All values below are estimates from a machine-learned model of what the named method would give, not calculations or measurements. Some random noise has been added.

The short answer is that the ML-predicted r2SCAN impurity-modified work of separation for Ru(0001) on C-ended WC(0001) (tungsten carbide structure) with H at 5.5 atoms per nm² between them (remark: not checked against measurements) is 3.8 J/m².
If you need the segregation energy (dopant energy at the best interface site minus that inside the semiconductor) for Te occupying one Si site at the junction of Ti3Sb and Si(001) (remark: an idealized interface), ML-predicted r2SCAN gives -1.9 eV.
As for a pair of adjacent defects in zinc-blende ZnSe comprising an interstitial Pd atom and Sr occupying one Zn site, the defect-pair binding energy (all species neutral, positive for attraction) with ML-predicted HSE06 comes out at about 0.60 eV.
Within the ML-predicted r2SCAN+rVV10 approximation, the relaxed separation work (lower of the values for leaving the impurity on the film or on the substrate) for the W(110)-on-Fe2P-type Pd2Si(11-21) interface carrying C at an areal density of 9.4 nm^-2 (remark: this method has passed no lab check, and failed one on pairs that react) takes the value about 1.7 J/m².
